compound & space group & system & method & result \\
\hline
Cr$_3$As$_6$N$_8$O$_{16}$ & P31c, trigonal & temperature: 300 & ML-r2SCAN+rVV10 & lattice contribution to the thermal conductivity at 300 K (directional average, single isotope per element, r2SCAN + BTE) 3.8 W/(m·K) \\
GaMn$_5$CaK$_3$O$_{14}$ & P$\bar{4}$2$_1$m, tetragonal & at 300 K & ML-r2SCAN+U & lattice thermal conductivity without isotope scattering 5.2 W/(m·K) \\
Zn2O & Pn-3m & at 300 K & ML-r²SCAN & lattice thermal conductivity without isotope scattering 5.3 W/(m·K) \\
CuAl2SiBS7 & P31 & at 300 K & ML-r2SCAN+rVV10 & lattice thermal conductivity without isotope scattering 6.8 W/(m·K) \\
ZrSr$_2$GeSb$_4$S$_{12}$ & Pmm2, orthorhombic & at 300 K & ML-r2SCAN+rVV10 & lattice thermal conductivity without isotope scattering 0.85 W/(m·K) \\
cesium orthovanadate & Pmn2$_1$, orthorhombic & at 300 K & ML-r²SCAN & lattice thermal conductivity without isotope scattering 0.54 W/(m·K) \\
VBiCoO$_5$ & Cmmm, orthorhombic & at 300 K & ML-r²SCAN & lattice thermal conductivity without isotope scattering 2.95 W/(m·K) \\
BaAgCoF6 & P1 & at 300 K & ML-r2SCAN+U & lattice thermal conductivity without isotope scattering 0.84 W/(m·K) \\